Neural-network predictions for known or invented materials

[ML-DFT (r2SCAN)] Ca4PtAu (100) surface (space group #15): surface energy σ = 0.59 J m⁻²
[ML-hybrid DFT (HSE06)] a-S57Se22As21 (remark: a learned potential made the glass): estimated bandgap energy with band tails omitted = 2.61 eV
[ML-DFT (r2SCAN)] Sr2Mg5Zn4 (space group #12): plasma frequency ω_p = 4.24 eV
[ML-r2SCAN+rVV10] bilayer BiAsS4 (remark: this method failed a lab check): work of separation = 0.248 J m⁻²